Estimates from a network trained on simulations (not first-principles results).

* amorphous Co72Si17Zr11: ML-DFT-r2SCAN (remark: a learned potential made the glass) gravimetric density 7.82 g/cm³
* amorphous Cu0.04P0.08Se0.88: ML-r2SCAN+rVV10 (remark: a learned potential made the glass) gravimetric density 4.15 g/cm³
* amorphous Sn54Si25In21 oxide: ML-r2SCAN+rVV10 (remark: a learned potential made the glass) gravimetric density 5.58 g/cm³
* amorphous GaGeSeS (atomic ratio Ga:Ge:Se:S = 12:22:62:4): ML-r2SCAN+rVV10 (remark: a learned potential made the glass) gravimetric density 4.26 g/cm³
* amorphous silicon aluminum zirconium oxynitride (Al/(Si+Al+Zr) = 0.26, Zr/(Si+Al+Zr) = 0.2, N/(N+O) = 0.29): ML-r2SCAN+rVV10 (remark: a learned potential made the glass) gravimetric density 3.37 g/cm³
* Co0.78Mo0.07B0.15 glass: ML-DFT-r2SCAN (remark: a learned potential made the glass) gravimetric density 8.69 g/cm³
* amorphous Ga23Sn9Se68: ML-r2SCAN+rVV10 (remark: a learned potential made the glass) gravimetric density 4.79 g/cm³
* amorphous Ti58Ba42 oxide: ML-r2SCAN+rVV10 (remark: a learned potential made the glass) gravimetric density 4.57 g/cm³
* amorphous Al56Ta44 oxide: ML-r2SCAN+rVV10 (remark: a learned potential made the glass) gravimetric density 5.74 g/cm³
* amorphous silicon titanium oxynitride (Ti/(Si+Ti) = 0.23, N/(N+O) = 0.39): ML-r2SCAN+rVV10 (remark: a learned potential made the glass) gravimetric density 2.91 g/cm³
* amorphous Si68Co24Ti8 oxide: ML-r2SCAN+rVV10 (remark: a learned potential made the glass) gravimetric density 2.72 g/cm³
* amorphous Ge0.14As0.08Se0.78: ML-r2SCAN+rVV10 (remark: a learned potential made the glass) gravimetric density 4.21 g/cm³
* amorphous La40Al35Sc13Zr12 oxide: ML-r2SCAN+rVV10 (remark: a learned potential made the glass) gravimetric density 4.99 g/cm³
* amorphous hafnium yttrium silicon oxynitride (Y/(Hf+Y+Si) = 0.2, Si/(Hf+Y+Si) = 0.03, N/(N+O) = 0.25): ML-r2SCAN+rVV10 (remark: a learned potential made the glass) gravimetric density 8.69 g/cm³
* amorphous W0.14Ge0.35Se0.51: ML-r2SCAN+rVV10 (remark: a learned potential made the glass) gravimetric density 5.55 g/cm³
* amorphous Al52La48 oxynitride with 54% N: ML-r2SCAN+rVV10 (remark: a learned potential made the glass) gravimetric density 5.03 g/cm³
* amorphous Ge0.14Te0.21S0.65: ML-r2SCAN+rVV10 (remark: a learned potential made the glass) gravimetric density 3.30 g/cm³
* amorphous Ga0.54La0.46O1.5: ML-r2SCAN+rVV10 (remark: a learned potential made the glass) gravimetric density 5.71 g/cm³
* amorphous Ti66Ta34 oxide: ML-r2SCAN+rVV10 (remark: a learned potential made the glass) gravimetric density 5.50 g/cm³
* amorphous La53Si22Ti21Sr4 oxide: ML-r2SCAN+rVV10 (remark: a learned potential made the glass) gravimetric density 5.10 g/cm³
* amorphous Zn0.76In0.17Sn0.04Ga0.03O1.14: ML-r2SCAN+rVV10 (remark: a learned potential made the glass) gravimetric density 5.91 g/cm³
* amorphous In0.65Ga0.19Zn0.16Ox: ML-r2SCAN+rVV10 (remark: a learned potential made the glass) gravimetric density 6.45 g/cm³
* amorphous Nb0.82Ta0.18O2.5: ML-r2SCAN+rVV10 (remark: a learned potential made the glass) gravimetric density 4.66 g/cm³
* amorphous Si85B15 oxynitride with 22% N: ML-r2SCAN+rVV10 (remark: a learned potential made the glass) gravimetric density 2.33 g/cm³
* amorphous Ga12In9Se79: ML-r2SCAN+rVV10 (remark: a learned potential made the glass) gravimetric density 4.68 g/cm³
* amorphous Al0.2Sb0.18Se0.62: ML-r2SCAN+rVV10 (remark: a learned potential made the glass) gravimetric density 4.52 g/cm³
* amorphous Te62La29Bi9 oxide: ML-r2SCAN+rVV10 (remark: a learned potential made the glass) gravimetric density 5.85 g/cm³
* amorphous Ta0.71Sr0.29O2.065: ML-r2SCAN+rVV10 (remark: a learned potential made the glass) gravimetric density 6.96 g/cm³
* amorphous As40Ge14Te46: ML-r2SCAN+rVV10 (remark: a learned potential made the glass) gravimetric density 5.22 g/cm³
* amorphous Ti–Hf–Zr–Al–O (18.5 at.% Ti, 10.1 at.% Hf, 3 at.% Zr, 2 at.% Al and 66.3 at.% O): ML-r2SCAN+rVV10 (remark: a learned potential made the glass) gravimetric density 5.84 g/cm³
* amorphous Ta–La–B–O (17.2 at.% Ta, 12.3 at.% La, 3.6 at.% B and 66.9 at.% O): ML-r2SCAN+rVV10 (remark: a learned potential made the glass) gravimetric density 6.95 g/cm³
* amorphous silicon barium zirconium lanthanum oxynitride (Ba/(Si+Ba+Zr+La) = 0.3, Zr/(Si+Ba+Zr+La) = 0.24, La/(Si+Ba+Zr+La) = 0.08, N/(N+O) = 0.44): ML-r2SCAN+rVV10 (remark: a learned potential made the glass) gravimetric density 4.73 g/cm³